Estimated by a model fitted to DFT

Fm-3m Au(100) on Pnma CaZrO3(010) was studied in estimated r²SCAN+rVV10 (remark: this method failed a lab check: work of separation), where its work of interfacial separation equals 1.02 J m⁻².
SrCuAs(0001) (P6₃/mmc) on Rb₂TeCl₆(111) (Fm3̄m) was studied in estimated r²SCAN+rVV10, where its work of interfacial separation equals 1.2 J m⁻².
Within estimated r²SCAN+rVV10, P4/nmm BaHCl(101) on I4/mcm TlInTe2(110) is found to have a work of interfacial separation of 0.45 J m⁻².
Within estimated r²SCAN+rVV10, CoSn₂(110) (I4/mcm) on TiAl₃(001) (I4/mmm) is found to have a work of interfacial separation of 2.46 J m⁻².
Within estimated r²SCAN+rVV10, Pm-3m LaMg(100) on P4mm BaTiO3(110) (remark: this method failed a lab check: work of separation) is found to have a work of interfacial separation of 1.82 J m⁻².
Within estimated r²SCAN+rVV10, Cu(100) (Fm3̄m) on NiF₂(100) (P4₂/mnm) (remark: this method failed a lab check: work of separation) is found to have a work of interfacial separation of 0.75 J m⁻².
Pd₂B(101) (Pnnm) on Ca₂PI(101̄4) (R3̄m) was studied in estimated r²SCAN+rVV10 (remark: this method failed a lab check: work of separation), where its work of interfacial separation equals 1.31 J m⁻².
I4/mcm V5Si3(100) on P63/mmc Ti2InN(10-10) was studied in estimated r²SCAN+rVV10, where its work of interfacial separation equals 2.44 J m⁻².
Within estimated r²SCAN+rVV10, Pm-3m VRh3(110) on Pm-3m LaSn3(110) is found to have a work of interfacial separation of 3.56 J m⁻².
Ta(110) (Im3̄m) on Pd₂₀Te₇(112̄0) (R3̄) was studied in estimated r²SCAN+rVV10, where its work of interfacial separation equals 4.13 J m⁻².
CuZn(110) on AlN(11−20) (wurtzite structure) was studied in estimated r²SCAN+rVV10 (remark: this method failed its lab check), where its work of separation (WoS) equals 1.57 J m⁻².
Within estimated r²SCAN+rVV10, HfO₂(001) (P4₂/nmc) on HfS₃(001) (P2₁/m) is found to have a work of interfacial separation of 0.34 J m⁻².
Within estimated r²SCAN+rVV10, BeO(101̄0) (P6₃mc) on NaErS₂(0001) (R3̄m) is found to have a work of interfacial separation of 0.36 J m⁻².
Nb₃B₂(110) (P4/mbm) on YNiSb(110) (F4̄3m) was studied in estimated r²SCAN+rVV10 (remark: this method failed a lab check: work of separation), where its work of interfacial separation equals 3.37 J m⁻².
Within estimated r²SCAN+rVV10, SnO(001) (P4/nmm) on AlInAs₂(001) (P4̄m2) [zincblende (100)] is found to have a work of interfacial separation of 0.3 J m⁻².
VIr₃(111) (Pm3̄m) on MgF₂(101) (P4₂/mnm) was studied in estimated r²SCAN+rVV10 (remark: this method failed a lab check: work of separation), where its work of interfacial separation equals 1.08 J m⁻².
P63/mmc Sc2O2S(0001) on F-43m InAs(100) was studied in estimated r²SCAN+rVV10, where its work of interfacial separation equals 0.49 J m⁻².
Within estimated r²SCAN+rVV10, HfO₂(110) (Fm3̄m) on AlPO₄(101̄0) (P3₁21) is found to have a work of interfacial separation of 1.74 J m⁻².
Ta₅N₆(101̄0) (P6₃/mcm) on AgTcO₄(001) (I4₁/a) was studied in estimated r²SCAN+rVV10 (remark: this method failed a lab check: work of separation), where its work of interfacial separation equals 3.12 J m⁻².
Within estimated r²SCAN+rVV10, PtSn₂(110) (Fm3̄m) on NbSe₂(0001) (P6₃/mmc) is found to have a work of interfacial separation of 0.65 J m⁻².
Pm-3m YB6(110) on Pa-3 PdAs2(100) was studied in estimated r²SCAN+rVV10, where its work of interfacial separation equals 1.9 J m⁻².
Within estimated r²SCAN+rVV10, C2/m Ga2O3(100) on C2/c BiO2(11-1) is found to have a work of interfacial separation of 0.59 J m⁻².
Within estimated r²SCAN+rVV10, P63/mmc Zn(10-10) on Fm-3m Cu(111) is found to have a work of interfacial separation of 2.39 J m⁻².
PtGe(101) (Pnma) on Pd(100) (Fm3̄m) was studied in estimated r²SCAN+rVV10, where its work of interfacial separation equals 3.5 J m⁻².
Within estimated r²SCAN+rVV10, RuO₂(100) (P4₂/mnm) on AgGaTe₂(103) (I4̄2d) (remark: this method failed a lab check: work of separation) is found to have a work of interfacial separation of 1.06 J m⁻².
TiSi₂(001) (Cmcm) on Nb₃Si₂(100) (P4/mbm) was studied in estimated r²SCAN+rVV10, where its work of interfacial separation equals 3.97 J m⁻².
Li(110) (Im3̄m) on LaZn₅(112̄1) (P6/mmm) was studied in estimated r²SCAN+rVV10, where its work of interfacial separation equals 1.63 J m⁻².
Cu₃VSe₄(100) (P4̄3m) on ZnS(110) (F4̄3m) was studied in estimated r²SCAN+rVV10, where its work of interfacial separation equals 0.57 J m⁻².
Within estimated r²SCAN+rVV10, R-3m CaUO4(01-12) on P4/nmm SrTiN2(001) is found to have a work of interfacial separation of 0.99 J m⁻².
Fm-3m NdS(100) on Fm-3m LaH2(110) was studied in estimated r²SCAN+rVV10, where its work of interfacial separation equals 0.9 J m⁻².
Within estimated r²SCAN+rVV10, TaB(010) (Cmcm) on TeO₂(110) (P4₁2₁2) (remark: this method failed a lab check: work of separation) is found to have a work of interfacial separation of 3.72 J m⁻².
Within estimated r²SCAN+rVV10, Pm-3m HoMg(110) on I4/mmm In(001) is found to have a work of interfacial separation of 1.98 J m⁻².